Machine-learning estimates, not calculations

{"formula": "alpha-Al2O3", "sg": "R-3c", "case": "one S atom in place of a host O atom immediately neighbouring the Al interstitial", "xc": "estimated HSE06", "binding energy (positive if they attract) (Fermi level at the conduction band's bottom) [eV]": 0.86}
{"formula": "HfO2", "sg": "P21/c", "case": "interstitial Al diffusion, monoclinic, charge -1", "xc": "ML-HSE06", "migration barrier [eV]": 2.26}
{"formula": "β-Si₃N₄", "case": "substitutional O impurity at the N site complexed with interstitial vanadium", "xc": "estimated hybrid DFT (HSE06)", "complex binding energy (O_N[0] + vanadiumᵢ[0] ⇌ (O_N–vanadiumᵢ)[0], energy cost of separating the pair) [eV]": 1.89}
{"formula": "alpha-Ge", "case": "As on Ge's site next to Mg on Ge's site", "xc": "surrogate HSE06", "fixed-charge binding energy (q = -1) [eV]": 1.02}
{"formula": "baddeleyite (ZrO2)", "case": "Al_Zr-N_i pair", "xc": "ML-estimated HSE06", "association energy for Al_Zr(-1) + N_i(-1) → Al_Zr–N_i(-2) [eV]": 0.35}
{"formula": "4H-SiC", "sg": "P63mc", "case": "Sb on Si's site next to interstitial N", "xc": "ML-estimated HSE06", "complex binding energy, Sb_Si(+1) + N_i(0) → Sb_Si–N_i(+1) [eV]": -0.25}
{"formula": "Y3Al5O12", "sg": "Ia-3d", "case": "In on interstitial sites in charge state +3, garnet", "xc": "ML-r2SCAN", "migration barrier [eV]": 1.06}
{"formula": "zinc-blende GaAs", "sg": "F-43m", "case": "Ge_Ga-N_i pair", "xc": "estimated HSE06", "remark": "shallow levels aren't counted", "(+1/0) level measured from the valence band maximum [eV]": 0.21}
{"formula": "wurtzite GaN", "case": "beryllium substituting for gallium paired with hafnium substituting for gallium", "xc": "ML-HSE06", "binding energy when E_F lies at the valence band's top [eV]": 0.19}
{"formula": "hafnon, HfSiO4", "case": "nearest-neighbor pair of interstitial nitrogen and carbon replacing a hafnium atom", "xc": "ML-HSE06", "remark": "shallow levels aren't counted", "ε(-2/-3) above the valence band maximum [eV]": 5.38}
{"formula": "2H-MoS2", "case": "F substituting for S with Cu on the Mo sublattice as its nearest neighbour", "xc": "estimated HSE06", "energy released by the reaction Cu_Mo(-2) + F_S(0) → Cu_Mo–F_S(-2) [eV]": 1.61}
{"formula": "wurtzite BeO", "sg": "P63mc", "case": "extra Li atom between lattice sites next to K at an interstitial site", "xc": "estimated HSE06", "binding energy (positive if they attract) (K_i(+1) + Li_i(+1) → K_i–Li_i(+2)) [eV]": -0.62}
{"formula": "HfZrO4", "sg": "Pc", "case": "Fe on Zr's site next to Si on Hf's site, an ordered alloy", "xc": "ML-HSE06", "remark": "shallow levels aren't counted", "0/-1 ionization level above the VBM [eV]": 1.27}
{"formula": "SiGe, ordered as zinc blende (the real alloy is random)", "case": "nearest-neighbor pair of a F_i interstitial and a carbon interstitial", "xc": "estimated HSE06", "remark": "shallow levels aren't counted", "transition level above valence band (0/-1) [eV]": 0.5}
{"formula": "alpha-SnO", "case": "In-on-Sn substitution directly beside one Na atom in place of a host Sn atom", "xc": "surrogate HSE06", "association energy for In_Sn(-1) + Na_Sn(-1) + 2 h⁺ → In_Sn–Na_Sn(0) [eV]": 0.14}
{"formula": "zinc-blende GaP", "case": "Co_i with charge 0", "xc": "estimated HSE06", "migration barrier [eV]": 0.42}
{"formula": "InGaZnO4", "sg": "P2/m", "case": "Nb on Ga's site next to interstitial Mn, an ordered alloy", "xc": "ML-predicted HSE06", "remark": "shallow levels aren't counted", "transition level for +6/+5 relative to the VBM [eV]": 0.04}
{"formula": "zinc-blende InP", "case": "Ga replacing an In atom beside Al on the In site", "xc": "ML-predicted HSE06", "association energy for Al_In(0) + Ga_In(0) → Al_In–Ga_In(0) [eV]": -0.04}
{"formula": "Si2N2O", "sg": "Cmc21", "case": "vanadium migration by the interstitial mechanism, orthorhombic, charge +3", "xc": "ML-estimated DFT (r2SCAN)", "migration barrier [eV]": 0.82}
{"formula": "zincite (ZnO)", "case": "complex of a Mg_Zn substitution and Te at an O site", "xc": "estimated HSE06", "binding energy (Fermi level at mid-gap) [eV]": -0.11}
{"formula": "fluorite CaF2", "case": "K_Ca-Ta_Ca complex", "xc": "surrogate HSE06", "remark": "shallow levels aren't counted", "(-1/-2) level measured from the valence band maximum [eV]": 8.76}
{"formula": "SiO2", "case": "interstitial C atoms in charge state +2, α-quartz", "xc": "ML-r2SCAN", "migration energy [eV]": 1.93}
{"formula": "TiC", "sg": "Fm-3m", "case": "vacancy-assisted As on C sites (with V_C), rock-salt", "xc": "ML-estimated r2SCAN", "migration barrier [eV]": 4.35}
{"formula": "periclase (magnesium oxide)", "case": "interstitial vanadium atom adjacent to an interstitial iron atom", "xc": "ML-HSE06", "remark": "shallow levels aren't counted", "(−/0) acceptor level below the conduction band [eV]": 0.18}